Estimated by a model fitted to DFT

Task: estimate the ML-r2SCAN+rVV10 result for β-WP2(010) on a fcc Co(100) substrate.
Answer: ideal work of separation 3.1 J m-2